Surrogate-model predictions

Within ML-predicted HSE06 hybrid DFT, antisite Si on the C sublattice next to interstitial Cr in 4H-SiC is found to have an E_bind (positive means attraction) for neutral defects of 0.6 eV.

Within ML-HSE06 hybrid DFT, Zr-site La next to Si-site Mg in ZrSiO4 in I4_1/amd is found to have an E_bind (positive means attraction) for (La_{Zr}–Mg_{Si})[0] formed from La_{Zr}[-] + Mg_{Si}[+] of 0.74 eV.

Interstitial Li next to interstitial O in monoclinic HfO2 in P2_1/c was studied in ML-estimated HSE06 hybrid DFT, where its E_bind (positive means attraction) for (Li_{i}–O_{i})[2+] formed from Li_{i}[+] + O_{i}[+] equals -0.06 eV.

In-site Fe next to Ga-site La in InGaZnO4 in P2/m (alloy with ordered site occupancy) was studied in estimated HSE06 hybrid DFT, where its E_bind (positive means attraction) for (Fe_{In}–La_{Ga})[2+] formed from Fe_{In}[+] + La_{Ga}[+] equals 0.24 eV.

Within surrogate HSE06 hybrid DFT, Cu on Si's site next to Ti on Hf's site in HfSiO4 in I41/amd is found to have an E_bind (positive means attraction) for Fermi level at the conduction band minimum of -1.58 eV.

A Ga substitutional next to interstitial Fe in Ge-I was studied in ML-HSE06 hybrid DFT, where its E_bind (positive means attraction) for Fermi level in the middle of the gap equals 0.47 eV.

Within ML-HSE06 hybrid DFT, Si-site In next to N-site Se in beta-Si3N4 is found to have an E_bind (positive means attraction) for (In_{Si}–Se_{N})[2-] formed from In_{Si}[-] + Se_{N}[-] of -0.28 eV.

Interstitial Co next to interstitial Na in c-Si was studied in estimated HSE06 hybrid DFT, where its E_bind (positive means attraction) for Fermi level at the conduction band minimum equals 0.23 eV.

Ga-site In next to interstitial Ni in wurtzite GaN in P6_3mc was studied in estimated HSE06 hybrid DFT, where its E_bind (positive means attraction) for neutral defects equals 0.11 eV.

Within ML-estimated HSE06 hybrid DFT, Ga-site Hf next to interstitial C in beta-Ga2O3 is found to have an E_bind (positive means attraction) for Fermi level at the host's own trapped hole's level of -0.86 eV.

Sn-site Mg next to O-site N in rutile SnO2 was studied in surrogate HSE06 hybrid DFT, where its E_bind (positive means attraction) for (Mg_{Sn}–N_{O})[2-] formed from Mg_{Sn}[2-] + N_{O}[0] equals -0.08 eV.

As on Si's site next to Pt on Ge's site in zinc-blende SiGe in F-43m (an ordered alloy) was studied in surrogate HSE06 hybrid DFT, where its E_bind (positive means attraction) for neutral defects equals 1.17 eV.

Within ML-HSE06 hybrid DFT, S-site Ga next to Mo-site Y in 2H-MoS2 is found to have an E_bind (positive means attraction) for neutral defects of 1.25 eV.

O on N's site next to Sr on B's site in BN in F-43m was studied in surrogate HSE06 hybrid DFT, where its E_bind (positive means attraction) for (O_{N}–Sr_{B})[0] formed from O_{N}[+] + Sr_{B}[-] equals 2.58 eV.

Within ML-HSE06 hybrid DFT, Ti on Sn's site next to Y on Sn's site in α-SnO in P4/nmm is found to have an E_bind (positive means attraction) for neutral defects of 0.03 eV.

Al-site Sc next to interstitial O in θ-Al2O3 in C2/m was studied in ML-predicted HSE06 hybrid DFT, where its E_bind (positive means attraction) for neutral defects equals 0.4 eV.